Within ML-DFT (r2SCAN), NaBa2ReO6 (I4/m, #87) is found to have an electronic permittivity of 4.22.
Within ML-r2SCAN+rVV10, the (110) surface of RaIn2O4 (Pnnm) is found to have a surface energy of 1.09 J/m².
I_Te in Ba4In2Te2Se5 (P4/mbm, #127) (in the growth regime where the defect forms most readily) was studied in ML-r2SCAN+rVV10 with HSE06 band edges (remark: further charges may be stable), where its formation energy with Fermi level in mid gap equals 0.74 eV.
Within ML-DFT (r2SCAN), SrGeTeO6 (P312) (temperature: 300) is found to have a mean lattice thermal conductivity with one isotope of each element at 300 K by the Boltzmann equation in r2SCAN of 10.3 W/(m K).
Within ML-DFT (r2SCAN), Sr4HgF10 (P3_2, #145) (temp. 300 K) is found to have an isotopically pure lattice thermal conductivity of 1.90 W/(m K).
Mg6Ga2P3Au4N15 (Pca2_1, #29) was studied in ML-DFT (r2SCAN), where its mean lattice thermal conductivity with one isotope of each element at 300 K by the Boltzmann equation in r2SCAN equals 10.1 W/(m K).
Within ML-DFT (r2SCAN), Ca2PtGe3 (Fmmm, #69) is found to have a predicted band gap of 0.00 eV.
Cu2SiSe3(010) (Cc) on top of Pb2O3(100) (P2_1/c) was studied in ML-r2SCAN+rVV10 with HSE06 band edges, where its valence offset (film less substrate) equals 1.05 eV.